Machine-learning estimates, not calculations

When the -1 state of Br atom at an interstitial site in YOF (rhombohedral) is calculated with ML-predicted r2SCAN, the migration enthalpy is 1.26 eV.
When interstitial C atoms in the -1 charge state in Ge in Fd-3m (diamond-cubic) is calculated with ML-predicted r2SCAN, the migration barrier is 0.48 eV.
When Cr migration by the interstitial mechanism in SiC in P63mc (4H, charge +3) is calculated with estimated r2SCAN, the hopping barrier for long-range diffusion is 3.02 eV.
When diffusing Ge interstitials, q = +4 in InP in F-43m (zinc-blende) is calculated with ML-predicted r2SCAN, the diffusion barrier is 1.92 eV.